Learned estimates of DFT results for materials that may not exist (not calculations).

formula & theory & φ$_{Bn}$ [eV] \\
\hline
Al$_3$Sc (111)/LaAlO$_3$ (11$\bar{2}$0) (rhombohedral perovskite structure) interface & ML-r²SCAN+rVV10 with HSE06 band edges & 1.13 \\
Rh (001)/CeO$_2$ (111) (fluorite structure) interface & ML-r²SCAN+rVV10 with HSE06 band edges & 0.91 \\
RuAl (110)/HfSiO$_4$ (101) (zircon structure) interface & ML-r²SCAN+rVV10 with HSE06 band edges & 3.52 \\
In (101)/ZnGa$_2$O$_4$ (001) (spinel structure) interface & ML-r²SCAN+rVV10 with HSE06 band edges & 0.62 \\
K (110)/K-terminated KMgF$_3$ (001) (cubic perovskite structure) interface & ML-r²SCAN+rVV10 with HSE06 band edges & 2.23 \\
Os (0001)/Ta$_2$O$_5$ (111) (B-type pentoxide structure) interface & ML-r²SCAN+rVV10 with HSE06 band edges & 1.37 \\
TiN(001) on MgWO4(−111) (wolframite structure) & ML-r²SCAN+rVV10 with HSE06 band edges & 0.43 \\
Bi(0001) on ZrO2(111) (baddeleyite structure) & ML-r²SCAN+rVV10 with HSE06 band edges & 1.42 \\
Ga (010)/Si$_2$N$_2$O (110) (sinoite structure) interface & ML-r²SCAN+rVV10 with HSE06 band edges & 4.02 \\
W (110)/BaO (001) (rock salt structure) interface & ML-r²SCAN+rVV10 with HSE06 band edges & 0.45 \\
Tl (0001)/Ga$_2$O$_3$ (010) (β-gallia structure) interface & ML-r²SCAN+rVV10 with HSE06 band edges & 1.15 \\
Co(0001) on Zr-ended CaZrO3(010) (orthorhombic perovskite structure) & ML-r²SCAN+rVV10 with HSE06 band edges & 2.32 \\
NiAl (110)/Ti-terminated PbTiO$_3$ (100) (tetragonal perovskite structure) interface & ML-r²SCAN+rVV10 with HSE06 band edges & 0.55 \\
Pb (001)/MgWO$_4$ (010) (wolframite structure) interface & ML-r²SCAN+rVV10 with HSE06 band edges & 0.79 \\
Pd (001)/YPO$_4$ (100) (zircon structure) interface & ML-r²SCAN+rVV10 with HSE06 band edges & 4.22 \\
Nb (110)/Sb$_2$O$_3$ (100) (valentinite structure) interface & ML-r²SCAN+rVV10 with HSE06 band edges & 1.00 \\
Cr (110)/Si$_3$N$_4$ (0001) (α-silicon nitride structure) interface & ML-r²SCAN+rVV10 with HSE06 band edges & 3.67 \\
Ni (001)/BN (0001) (layered boron nitride structure) interface & ML-r²SCAN+rVV10 with HSE06 band edges & 2.82 \\
Ni (001)/CaTiO$_3$ (100) (orthorhombic perovskite structure) interface & ML-r²SCAN+rVV10 with HSE06 band edges & 0.25 \\
Au (111)/CaMoO$_4$ (112) (scheelite structure) interface & ML-r²SCAN+rVV10 with HSE06 band edges & 1.39 \\
Tl (0001)/CaTiO$_3$ (001) (orthorhombic perovskite structure) interface & ML-r²SCAN+rVV10 with HSE06 band edges & 0.26 \\
TiN(001) on Y2Si2O7(111) (thortveitite structure) & ML-r²SCAN+rVV10 with HSE06 band edges & 1.56 \\
Ti (0001)/CaF$_2$ (110) (fluorite structure) interface & ML-r²SCAN+rVV10 with HSE06 band edges & 2.59 \\
Cu (001)/Li$_3$PO$_4$ (010) (lithiophosphate structure) interface & ML-r²SCAN+rVV10 with HSE06 band edges & 4.13 \\